TiONiGa (space group F-43m, cubic) | ML-r²SCAN | lattice vibrational free energy at 1000 K: -306 meV per atom
MgPtGe3 (space group Cmmm, orthorhombic) | ML-r²SCAN | ε_2 at 0.75 eV excluding the intraband (Drude) term: 31.2
Li3Ti2Mn3Pd4 (space group R3m, rhombohedral) | ML-r²SCAN | energy change from FM to the most stable non-FM ordering: -35 meV per magnetic atom
Sc3PtAl3Ge2 (space group P-62m, hexagonal) | ML-r²SCAN | wavelength of the dip in R(λ): 475 nm
ZrZnAuMg (space group P-3m1, trigonal) | ML-r²SCAN | DOS at E_F with SOC: 0.375 per eV per atom
V8Al4C3N (space group P-3m1, trigonal) | ML-r²SCAN | average imaginary part of the interband relative permittivity (800–2500 nm): 26.8
Y8P4Se3 (space group C2/m, monoclinic) | ML-r²SCAN | Debye temp.: 372 K
Y6C4S (space group Cmmm, orthorhombic) | ML-r²SCAN | ε_2 at 0.75 eV excluding the intraband (Drude) term: 11.0